Output of a DFT surrogate for possibly hypothetical materials (not first-principles results)

According to ML-HSE06, the Bi2MgSe4 (001) surface (space group #74) (from the bulk band edges) has a VBM depth below vacuum of 5.52 eV.
According to ML-r2SCAN, the Rb2Co3Se4 (101) surface (space group #72) (from the bulk band edges) has a VBM depth below vacuum of 4.53 eV.
At the ML-r2SCAN+U level, the FeGeF7 (201) surface (space group #20) (from the bulk band edges) shows a VBM depth below vacuum of 11.14 eV.
According to ML-r2SCAN+U, the Lu4O5 (111) surface (space group #1) (from the bulk band edges) has a VBM depth below vacuum of 3.13 eV.
According to ML-r2SCAN, the BaSiN2 (111) surface (space group #64) (from the bulk band edges) has a VBM depth below vacuum of 3.25 eV.
According to ML-r2SCAN+rVV10, the (103) surface of Ca2GeS3 (space group Immm) (from the bulk band edges) has a VBM depth below vacuum of 4.43 eV.
According to ML-r2SCAN+rVV10, the Sr2GaAsTe5 (110) surface (space group #36) (from the bulk band edges) has a VBM depth below vacuum of 5.07 eV.
According to ML-HSE06, the Li2CdIrF8 (001) surface (space group #65) (from the bulk band edges) has a VBM depth below vacuum of 8.16 eV.
According to ML-HSE06, the (13-3) surface of BaNiP2O7 (space group P21/c) (from the bulk band edges) has a VBM depth below vacuum of 7.91 eV.
At the ML-HSE06 level, the Y3GaO6 (110) surface (space group #36) (from the bulk band edges) shows a VBM depth below vacuum of 6.26 eV.
According to ML-HSE06, the Cu2GeTeSe2 (010) surface (space group #44) (from the bulk band edges) has a VBM depth below vacuum of 5.07 eV.
At the ML-HSE06 level, the C15H14ClN3O5 (20-1) surface (space group #2) (from the bulk band edges) shows a VBM depth below vacuum of 6.12 eV.
At the ML-HSE06 level, the Ga3VO6 (11-1) surface (space group #8) (from the bulk band edges) shows a VBM depth below vacuum of 6.67 eV.
At the ML-r2SCAN level, the BaGa2Ac2O7 (100) surface (space group #63) (from the bulk band edges) shows a VBM depth below vacuum of 4.50 eV.
At the ML-r2SCAN+U level, the (100) surface of FeSO4 (space group Pnma) (from the bulk band edges) shows a VBM depth below vacuum of 7.66 eV.
According to ML-HSE06, the TeCaO3 (100) surface (space group #62) (from the bulk band edges) has a VBM depth below vacuum of 6.49 eV.
According to ML-HSE06, the AgPtSO6 (112) surface (space group #15) (from the bulk band edges) has a VBM depth below vacuum of 7.75 eV.
At the ML-HSE06 level, the (010) surface of Bi2ZnTiO6 (space group Cm) (from the bulk band edges) shows a VBM depth below vacuum of 6.89 eV.
According to ML-r2SCAN+rVV10, the KZnGaP2 (112) surface (space group #119) (from the bulk band edges) has a VBM depth below vacuum of 4.15 eV.
According to ML-r2SCAN+rVV10, the (101) surface of In3AsO2S (space group Pmn21) (from the bulk band edges) has a VBM depth below vacuum of 5.56 eV.
At the ML-HSE06 level, the InPaO4 (213) surface (space group #88) (from the bulk band edges) shows a VBM depth below vacuum of 7.63 eV.
According to ML-r2SCAN, the Cu2AgP6 (010) surface (space group #14) (from the bulk band edges) has a VBM depth below vacuum of 4.97 eV.
According to ML-r2SCAN, the P3H8C8N21 (01-15) surface (space group #146) (from the bulk band edges) has a VBM depth below vacuum of 6.84 eV.
According to ML-r2SCAN, the K3NbO(PO4)2 (11-2) surface (space group #14) (from the bulk band edges) has a VBM depth below vacuum of 6.58 eV.
According to ML-r2SCAN, the Ba2PtSnO6 (31-1) surface (space group #12) (from the bulk band edges) has a VBM depth below vacuum of 5.57 eV.
According to ML-r2SCAN, the TlAg4Pd3F15 (11-1) surface (space group #14) (from the bulk band edges) has a VBM depth below vacuum of 6.81 eV.
At the ML-HSE06 level, the Cs2Sn2S5 (100) surface (space group #15) (from the bulk band edges) shows a VBM depth below vacuum of 5.53 eV.
According to ML-HSE06, the Mn2CrTeS2 (121) surface (space group #72) (from the bulk band edges) has a VBM depth below vacuum of 5.83 eV.
According to ML-HSE06, the Cu3SiSe3 (0001) surface (space group #148) (from the bulk band edges) has a VBM depth below vacuum of 5.52 eV.
At the ML-r2SCAN+rVV10 level, the K4Sn3P4S15 (011) surface (space group #26) (from the bulk band edges) shows a VBM depth below vacuum of 5.20 eV.
According to ML-r2SCAN, the Ti9Cd6Ag6Sb2O32 (001) surface (space group #62) (from the bulk band edges) has a VBM depth below vacuum of 5.58 eV.
At the ML-r2SCAN level, the (010) surface of LiOH (space group P21/c) (from the bulk band edges) shows a VBM depth below vacuum of 5.84 eV.